None of the values below was calculated or measured; each is a machine-learned estimate of what the named method would yield. Some random noise has been added.

Applied to the Pd-on-Si substitution immediately neighbouring the Sn-on-Si substitution in Si (remark: all defects neutral), ML-HSE06 gives the defect-defect binding energy as 0.84 eV.
For a single Hf atom replacing Si as a nearest neighbour of an interstitial O atom in SiGe, ordered as zinc blende (the real alloy is random), the neutral complex binding energy at the ML-HSE06 level of theory is about 1.4 eV.
Entry for the complex formed when a single B interstitial joins a vacant site bordered by two N in substitutional positions in Ge: ML-HSE06 trap binding energy (last interstitial only, all species neutral, positive if trapped) = about 4.1 eV.
Entry for Ga at a site normally held by Si in the first coordination shell of B substituting for Si in Si: ML-HSE06 pair binding energy (neutral charge states, negative if unbound) = 0.07 eV.
For a substitutional S atom and the As-on-Ge substitution in adjacent positions in the Ge (Fd-3m) lattice (remark: all defects neutral), ML-HSE06 gives the binding energy as about 1.0 eV.
ML-HSE06 puts the total vacancy-dopant binding energy for a complex of one vacancy and three C and one P on adjoining lattice sites in germanium (remark: all defects neutral) at about 2.3 eV.
Based on ML-HSE06, the pair binding energy (neutral charge states, negative if unbound) for Zn occupying one Si site and one Cr atom in place of a host Si atom side by side in Si is estimated at 0.9 eV.
The value we adopt for the ML-HSE06 trap binding energy (last interstitial only, all species neutral, positive if trapped) of an interstitial Fe atom trapped by a cluster of two C substituted next to a vacancy in germanium is 3.8 eV.
For a complex of the O_i defect and substitutional La at nearest-neighbour separation in silicon, the pair dissociation energy (energy needed to split the neutral pair into isolated neutral defects) at the ML-HSE06 level of theory is 1.23 eV.
The table lists the ML-HSE06 pair dissociation energy (energy needed to split the neutral pair into isolated neutral defects) for the nearest-neighbour pair of the Hf_i defect and substitutional vanadium on the Ge site in SiGe, ordered as zinc blende (the real alloy is random) as 1.83 eV.
The table lists the ML-HSE06 incremental binding energy (separate cluster and interstitial minus the combined complex, all neutral) for a vacancy with three In on neighbouring lattice sites in germanium after capturing Ni at an interstitial site as 1.7 eV.
Applied to the nearest-neighbour pair of the Cu-on-Ge substitution and a single Li interstitial in SiGe, ML-HSE06 gives the defect binding energy (pair and separate parts all uncharged, positive means bound) as about 1.6 eV.
Note that the ML-HSE06 binding energy of the added interstitial for a vacancy whose nearest neighbours include three In in Ge after capturing an extra Zn atom between lattice sites (remark: all defects neutral) is 2.3 eV.
If you need the total binding energy (neutral cluster relative to all its separate neutral parts, positive if bound) for the vacancy-dopant cluster C2MgV in germanium, ML-HSE06 gives 2.66 eV.
Result for a pair of adjacent defects in SiGe comprising the P_Ge substitutional defect and the Na interstitial, ML-HSE06 level, binding energy (drop in energy from two distant neutral defects to one neutral pair): 0.53 eV.
System: germanium containing an interstitial O atom attached to a vacancy with three Te on neighbouring lattice sites; functional: ML-HSE06; sequential binding energy (energy with which the preformed neutral cluster holds one further neutral interstitial): 0.8 eV.
